Estimates for ideal, clean interfaces

hexagonal Ru(101̄0)/tetragonal Ba₂ZnN₂(001) was studied in ML-r²SCAN+rVV10 (remark: this method failed a lab check: work of separation), where its work of separation equals 2.7 J/m². cubic TiN(100)/tetragonal MnPd(101) was studied in ML-r²SCAN+rVV10, where its work of separation equals 1.83 J/m². Within ML-r²SCAN+rVV10, the Al(001)/Sr-terminated SrHfO₃(010) interface (remark: this method failed a lab check: a work of adhesion's change between two substrates) is found to have a work of separation of 1.03 J/m². Within ML-r²SCAN+rVV10, tetragonal CuAu(101)/tetragonal CrO₂(100) is found to have a work of separation of 1.69 J/m². Within ML-r²SCAN+rVV10, R-3c AlF3(01-12) on I-42d CuBS2(101) is found to have a work of separation of 0.46 J/m². orthorhombic CuSe₂(101)/cubic NbRuSb(110) was studied in ML-r²SCAN+rVV10 (remark: this method failed a lab check: work of separation), where its work of separation equals 2.09 J/m². Within ML-r²SCAN+rVV10, orthorhombic Ti₃B₄(001)/orthorhombic Ni₃B(010) is found to have a work of separation of 5.05 J/m². Within ML-r²SCAN+rVV10, body-centered cubic V(100)/cubic Si(100) (remark: this method failed a lab check: work of separation) is found to have a work of separation of 4.07 J/m². Within ML-r²SCAN+rVV10, face-centered cubic Pb(100)/trigonal CdAs₂O₆(101̄0) (remark: this method failed a lab check: work of separation) is found to have a work of separation of 1 J/m². the TiAl(101)/4H-type SiC(101̄0) interface was studied in ML-r²SCAN+rVV10 (remark: this method failed its lab check), where its work of separation equals 3.25 J/m². Within ML-r²SCAN+rVV10, hexagonal MoN(101̄0)/full-Heusler Co₂FeAl(100) is found to have a work of separation of 4.28 J/m². Within ML-r²SCAN+rVV10, cubic ScSb(100)/cubic NiMnSb(111) is found to have a work of separation of 1.83 J/m². Within ML-r²SCAN+rVV10, hexagonal PtSn(101̄0)/tetragonal Ta₂B(001) is found to have a work of separation of 3.07 J/m². rhombohedral PdCoO₂(0001)/orthorhombic RuP₂(010) was studied in ML-r²SCAN+rVV10 (remark: this method failed a lab check: work of separation), where its work of separation equals 4.42 J/m². Within ML-r²SCAN+rVV10, NaCl-type NdTe(100)/ε-Cu₁₅Si₄(100) is found to have a work of separation of 1.66 J/m². Within ML-r²SCAN+rVV10, trigonal Zr₅Te₆(101̄0)/face-centered cubic Rh(111) is found to have a work of separation of 3.01 J/m². the K(110)/CeO₂(110) interface was studied in ML-r²SCAN+rVV10 (remark: this method failed a lab check: a work of adhesion's change between two substrates), where its work of separation equals 0.95 J/m². Cu3Au-type VIr₃(110)/monoclinic Cu₂GeSe₃(010) was studied in ML-r²SCAN+rVV10 (remark: this method failed a lab check: work of separation), where its work of separation equals 3.15 J/m². orthorhombic PtO₂(010)/rhombohedral KErTe₂(101̄4) was studied in ML-r²SCAN+rVV10, where its work of separation equals 1.82 J/m². cubic YPd₃(111)/tetragonal Ta₂Si(112) was studied in ML-r²SCAN+rVV10, where its work of separation equals 3.62 J/m². Within ML-r²SCAN+rVV10, cubic Laves phase YPt₂(100)/hexagonal MoS₂(0001) (remark: this method failed a lab check: work of separation) is found to have a work of separation of 1.27 J/m². the Ce(001)/Ta-terminated ε-TaN-type TaN(0001) interface was studied in ML-r²SCAN+rVV10 (remark: this method has passed no lab check, and failed one on pairs that react), where its work of separation equals 4.1 J/m². Within ML-r²SCAN+rVV10, trigonal MgBe₂N₂(0001)/corundum-type Mg₄Nb₂O₉(0001) is found to have a work of separation of 1.55 J/m². Within ML-r²SCAN+rVV10, orthorhombic YGe₃(001)/cubic Mo₃Si(111) is found to have a work of separation of 3.54 J/m².